Formula & Symmetry & Functional & Result \\
\hline
Sc3BO6 & #36 & ML-r2SCAN meta-GGA & hole mass 2.03 m_e \\
C8H8Se2O & #2 & ML-r2SCAN+rVV10 & hole mass 4.0 m_e \\
CsLiSe & #129 & ML-r2SCAN+rVV10 & hole mass 1.32 m_e \\
Mg(NH3)2I2 & #19 & ML-r2SCAN+rVV10 & hole mass 2.23 m_e \\
CsSi2LaO6 & #142 & ML-r2SCAN meta-GGA & hole mass 4.9 m_e \\
Li2ZnGeTe4 & #82 & ML-r2SCAN+rVV10 & hole mass 0.58 m_e \\
Sr2UO4 & #55 & ML-r2SCAN+U & hole mass 12.5 m_e \\
ordered BaSe0.75S0.25 & #65 & ML-r2SCAN+rVV10 & hole mass 0.88 m_e \\
CaZrTiO5 & #15 & ML-r2SCAN+U & hole mass 2.54 m_e \\
Rb2Nb3Cl9 & #12 & ML-r2SCAN+rVV10 & hole mass 6.2 m_e \\
TlGe2PaS5 & Cmc21 & ML-r2SCAN+rVV10 & hole mass 1.05 m_e \\
BaTiNiAs2 & I-4m2 & ML-r2SCAN+rVV10, without spin-orbit coupling, averaged at 300 K, over all directions & mean hole mass 0.82 mₑ \\
AgIn2SbSe2 & #36 & ML-r2SCAN+rVV10 & hole mass 0.69 m_e \\
Cu3TiO4 & #14 & ML-r2SCAN+U & hole mass 4.7 m_e \\
TlMgB5O10 & #14 & ML-r2SCAN meta-GGA & hole mass 8.9 m_e \\
LiN3·H2O & P63/mcm & ML-r2SCAN meta-GGA & hole mass 2.61 m_e \\
C25H27N3O4 & #1 & ML-r2SCAN+rVV10 & hole mass 12.7 m_e \\
Ba2Y2S9 & #13 & ML-r2SCAN+rVV10 & hole mass 1.09 m_e \\
strontium bromide & #62 & ML-r2SCAN+rVV10 & hole mass 1.96 m_e \\
Mg3Ti2Al6GeN12 & #75 & ML-r2SCAN meta-GGA & hole mass 1.86 m_e \\
CaGe4Pb4O13 & I4/mmm & ML-r2SCAN meta-GGA & hole mass 1.60 m_e \\
Ba4PbO5 & I4 & ML-r2SCAN meta-GGA & hole mass 1.21 m_e \\
In3Ag3Ge3Se8S4 & I-4 & ML-HSE06 with spin–orbit coupling & hole mass 1.60 m_e \\
LiZnFeO3 & #21 & an ML model of a calculation of effective masses (r2SCAN on HSE06's structure, without spin-orbit coupling) & mean hole mass 3.3 mₑ \\
AuAgO(TeO4) & #15 & ML-r2SCAN meta-GGA & hole mass 4.2 m_e \\
V6CrIn9WF34 & #167 & ML-r2SCAN+U & hole mass 13.7 m_e \\
MgZn4InAlO8 & #14 & ML-r2SCAN meta-GGA & hole mass 2.54 m_e \\
RbKCd2As2 & #164 & ML-r2SCAN+rVV10 & hole mass 0.36 m_e \\
Rb2NiZnF6 & #225 & ML-r2SCAN meta-GGA & hole mass 2.68 m_e \\
NbZn2Sn5OF19 & #9 & ML-r2SCAN meta-GGA & hole mass 6.6 m_e \\
K2PuSe3 & #12 & ML-r2SCAN+rVV10 & hole mass 3.3 m_e \\
NaAg(N3)4 & #15 & ML-r2SCAN meta-GGA & hole mass 6.2 m_e \\